We used a machine-learned model to estimate what the named method would give for every value below; these are not calculations or measurements. Some random noise has been added.

The ML-estimated r2SCAN relaxed adhesion energy (work per area to split the interface, minimized over which surface keeps the impurity) for Pt(001) on WO3(010) (monoclinic tungsten trioxide structure) with a sheet density of 7.2e14 S atoms per cm² between them (remark: not checked against measurements) is 0.2 J/m².
If you need the relaxed separation work for the Ta(110)/AlF3(11-20) (rhombohedral trifluoride structure) interface after the addition of 11.6 atoms/nm² of F (remark: not checked against measurements), ML-estimated r2SCAN gives 0.2 J/m².
Evaluating the relaxed interfacial work of separation for Na2O(111) (antifluorite structure) coated with Cr(110), with Cl at 0.19 monolayer coverage at the boundary (remark: this method failed a lab check: a work of adhesion's change between two substrates) with ML-estimated r2SCAN+rVV10 gives 0.63 J/m².
The value we adopt for the ML-estimated r2SCAN+rVV10 interfacial work of separation (both surfaces relaxed, impurity retained by the one that binds it more strongly) of Ir(111) on Ti-ended Ti2AlN(0001) (211 MAX structure) with S at a coverage of 0.56 ML where the two meet (remark: this method has passed no lab check, and failed one on pairs that react) is about 1.19 J/m2.
The value we adopt for the ML-estimated r2SCAN relaxed separation work (lower of the values for leaving the impurity on the film or on the substrate) of the Nb(110)/FeB-type HfSi(210) junction incorporating C impurities at 3.8e14 cm⁻² (remark: not checked against measurements) is about 3.5 J/m².
